Machine-learning estimates, not calculations

We ran ML-HSE06 on the B_N-Nb_B pair in bulk hexagonal BN and found that its binding energy of the +2 complex is 1.81 eV.
We ran ML-HSE06 on N on O's site next to interstitial vanadium (V, which isn't a vacancy) in hexagonal La2O3 [P-3m1] and found that its binding energy (positive if they attract) (N_O(-1) + vanadium_i(0) → N_O–vanadium_i(-1)) is 0.44 eV.
When the Al_Ga-La_Ga complex in ZB GaAs is calculated with ML-predicted HSE06, the binding energy for E_F pinned at the valence band's top is 0.05 eV.
We ran estimated HSE06 on a nearest-neighbor pair of an extra, interstitial Cl atom and a missing C atom in 4H-SiC and found that its charge-neutral pair binding energy is 4.33 eV.
We ran ML-predicted HSE06 on P on O's site next to Sn on Ge's site in α-quartz GeO2 [P3121] and found that its binding energy (positive if they attract) (P_O(+1) + Sn_Ge(0) → P_O–Sn_Ge(+1)) is 0.42 eV.
When a nearest-neighbor pair of an extra, interstitial C atom and substitutional Pd on the Si sublattice in diamond cubic Si is calculated with ML-HSE06, the equilibrium binding energy at the valence band's top is 1.04 eV.
We ran estimated hybrid DFT (HSE06) on a pair made of manganese at the zirconium position and vanadium at an interstitial site in monoclinic O$_{2}$Zr [P2$_{1}$/c] and found that its pair binding energy for $\mathrm{Mn_{Zr}}^{2-}$ + $\mathrm{vanadium_{i}}^{2+}$ ⇌ ($\mathrm{Mn_{Zr}}$–$\mathrm{vanadium_{i}}$)$^{0}$ (energy cost of separating the pair) is 1.89 eV.
When interstitial C next to interstitial F in diamond is calculated with ML-HSE06, the complex binding energy, C_i(+1) + F_i(-1) + h⁺ → C_i–F_i(+1) is 3.06 eV.
When a complex of the Fe_i defect and Be occupying one Hf site at nearest-neighbour separation in HfZrO4 [Pc] (an ordered alloy) is calculated with ML-predicted HSE06, the binding energy (positive if they attract) (Be_Hf(0) + Fe_i(+3) → Be_Hf–Fe_i(+3)) is 2.42 eV.
When the Br_N-Si_Ga complex in wurtzite GaN is calculated with surrogate HSE06, the binding energy for E_F pinned at the valence band's top is -1.26 eV.
When a complex of a Be_i interstitial and a Ni_i interstitial in θ-Al2O3 is calculated with ML-HSE06, the pair binding energy (Be_i(+2) + Ni_i(+2) → Be_i–Ni_i(+4)) is -1.7 eV.
We ran ML-estimated HSE06 on one F atom in place of a host O atom next to substitutional C on the Sn site in rutile SnO2 and found that its complex binding energy with E_F at the conduction band's bottom is 1.04 eV.
When a boron atom occupying an indium site paired with a N_P substitution in zinc-blende InP is calculated with estimated HSE06, the binding energy (Fermi level at the conduction band's bottom) is -0.3 eV.
We ran estimated HSE06 on the Re_W-Sc_W pair in 2H-WSe2 and found that its binding energy evaluated at the conduction band's bottom is 0.52 eV.
When As on Al's site next to K on Al's site in wurtzite AlN [P63mc] is calculated with ML-predicted HSE06, the binding energy, neutral complex from neutral partners is 5.24 eV.
We ran estimated HSE06 on Ti on the Hf site next to substitutional Zn on the Si sublattice in hafnon, HfSiO4 and found that its binding energy for Ti_Hf(0) + Zn_Si(-1) → Ti_Hf–Zn_Si(-1) is 0.48 eV.